Estimates, from a fitted model

For each compound: ML-estimated volume per atom [Å³]; ML-estimated highest phonon frequency [cm⁻¹]; ML-estimated bulk modulus K [GPa]
Ca<sub>2</sub>Sb<sub>8</sub>Sn<sub>7</sub>Se<sub>21</sub>: 27.3 222 37.4
CaInPt0.99Pd0.01: 22.2 198 81
PbFe: 19.92 206 58
C<sub>3</sub>Cl<sub>3</sub>H<sub>10</sub>NSb<sub>0.08</sub>Sn<sub>0.92</sub>: 12.97 3037 9.5
Na<sub>2</sub>SiNiO<sub>4</sub>: 12.16 990 82
Pr6Mn23 [Fm-3m]: 17.45 258 73
ScCuSSe: 19.58 340 71
EuAlTeO6: 11.85 787 152
Na3Cu2SbSe6: 24.0 255 28.9
Ti2Ag2As2Se11: 23.9 321 31.3
P<sub>3.8</sub>Cu<sub>3</sub>Ag<sub>5</sub>As<sub>0.2</sub>HO<sub>16</sub>: 11.85 1617 69
Hf<sub>3</sub>Ni<sub>4</sub>Bi<sub>4</sub>: 20.9 219 99
NaSr<sub>2</sub>Ge<sub>3</sub>HO<sub>9</sub>: 13.69 1384 71
Mg4PtRhSi2: 16.73 359 98
ScAlTe<sub>3</sub> [No. 62]: 31.0 355 28.1
KZnFe<sub>2</sub>P<sub>3</sub>O<sub>12</sub>: 12.49 1173 86